| Crystal | Symmetry | Method | Photon energy at which the direct absorption coefficient reaches 10 μm⁻¹ [eV] |
|---|---|---|---|
| Y₃AlS₆ | Cmc2₁ | ML-r2SCAN+rVV10 shifted to the HSE06 gap | 3.99 |